Task: estimate the ML-r2SCAN+rVV10 and r2SCAN result for Sc2GeS5 (Pmm2).
Answer: largest longitudinal e 0.17 C/m²

Q: What does ML-r2SCAN+U and HSE06 give for FeGaAlO4 (P41)?
A: The largest longitudinal e is 0.04 C/m².

Task: estimate the ML-r2SCAN+rVV10 and r2SCAN result for Ge5Se4S (R3m).
Answer: largest longitudinal e 2.73 C/m²

Task: estimate the ML-r2SCAN+rVV10 and r2SCAN result for Ge2TeS (Pmc2_1).
Answer: largest longitudinal e 3.40 C/m²

Task: estimate the ML-DFT (r2SCAN) result for Ac2TbO3N (I4mm).
Answer: largest longitudinal e 1.63 C/m²

Task: estimate the ML-r2SCAN+rVV10 and r2SCAN result for SeS3Cl2O15 (P1).
Answer: largest longitudinal e 0.24 C/m²

Q: What does ML-r2SCAN+rVV10 and r2SCAN give for V3Ag3S6O4 (C2)?
A: The largest longitudinal e is 0.46 C/m².

Q: What does ML-DFT (r2SCAN) give for Zn3Al2O6 (C2)?
A: The largest longitudinal e is 0.51 C/m².

Task: estimate the ML-DFT (r2SCAN) result for SrB2As2O7 (R32).
Answer: largest longitudinal e 0.15 C/m²

Task: estimate the ML-r2SCAN+rVV10 and r2SCAN result for MgCd7Te8 (F-43m).
Answer: largest longitudinal e 0.12 C/m²

Task: estimate the ML-DFT (r2SCAN) result for Mg2ReO4(SeO3) (P2_1).
Answer: largest longitudinal e 0.42 C/m²

Q: What does ML-PBEsol+U give for PbMnF4 (Cmc2_1)?
A: The largest longitudinal e is 1.05 C/m².

Task: estimate the ML-DFT (r2SCAN) result for AcB2O4(OH) (P3_1).
Answer: largest longitudinal e 0.75 C/m²

Task: estimate the ML-DFT (r2SCAN) result for TiZrSi2O8 (I-4m2).
Answer: largest longitudinal e 0.25 C/m²

Task: estimate the ML-DFT (r2SCAN) result for Na2WO3(SeO3) (P2_13).
Answer: largest longitudinal e 0.30 C/m²

Q: What does ML-DFT (r2SCAN) give for BaAg2SiSeS3 (P1)?
A: The largest longitudinal e is 0.22 C/m².